These calculated values have been blurred a little, so none is exact

diamond (carbon), Be_C center by approximate HSE -> transition level below conduction band (0/-1) 4.42 eV
ordered Hf0.5Zr0.5O2 (Pc, no. 7), C_O–W_Hf center, ordered alloy by approximate HSE (remark: the host may rearrange around C_O–W_Hf(+6); C_O–W_Hf(+6) may not be converged; the host may rearrange around C_O(+4)) -> binding energy (positive if they attract) (C_O(+4) + W_Hf(+2) → C_O–W_Hf(+6)) 0.21 eV
molybdenite (molybdenum disulfide) (P6_3/mmc, no. 194), O_S–V_S center by approximate HSE -> binding energy (positive if they attract) (Fermi level at the conduction band's bottom) 0.11 eV
zinc oxide (ZnO), Cu_Zn–Na_Zn center by approximate HSE (remark: a level of Na_Zn may be missing) -> binding energy (positive if they attract) (Cu_Zn(0) + Na_Zn(-1) → Cu_Zn–Na_Zn(-1)) 0.31 eV
beta-silicon nitride (P6_3/m, no. 176), C_Si–V_Si center by approximate HSE (remark: C_Si–v_Si(+1) can rearrange into a lower defect; the host may rearrange around C_Si–v_Si(+1); C_Si–v_Si can rearrange into a lower defect; v_Si can rearrange into a lower defect) -> binding energy (positive if they attract) (C_Si(+1) + v_Si(0) → C_Si–v_Si(+1)) 2.51 eV
germanium (Ge), B_Ge–N_Ge center by approximate HSE -> binding energy (positive if they attract) (B_Ge(-1) + N_Ge(-1) + e⁻ → B_Ge–N_Ge(-3)) -0.56 eV
rutile SnO2 (P42/mnm), N on O's site next to a vacancy of O by approximate HSE -> binding energy (positive if they attract) (N_O(0) + v_O(+2) → N_O–v_O(+2)) 0.32 eV
zinc telluride (ZnTe), P_Te–V_Te center by approximate HSE (remark: P_Te–v_Te can rearrange into a lower defect; v_Te can rearrange into a lower defect) -> binding energy (positive if they attract) (between neutral defects) 1.48 eV